Estimates for ideal, clean interfaces

Calculations on a film of ZrH<sub>2</sub> (101) on Ti<sub>3</sub>Al (20-21) with ML-r²SCAN+rVV10 yield a work of separation W<sub>sep</sub> of 2.91 J/m^2.
Calculations on a film of LuVO<sub>4</sub> (110) on LiH (100) with ML-r²SCAN+rVV10 yield a work of separation W<sub>sep</sub> of 0.43 J/m^2.
Calculations on a film of CaCd<sub>2</sub>P<sub>2</sub> (10-11) on BaAgP (0001) with ML-r²SCAN+rVV10 yield a work of separation W<sub>sep</sub> of 0.79 J/m^2.
Calculations on P4/mmm NbRu(101) on Fm-3m SnTe(111) with ML-r²SCAN+rVV10 (remark: this method failed a lab check: work of separation) yield a work of separation W<sub>sep</sub> of 2.14 J/m^2.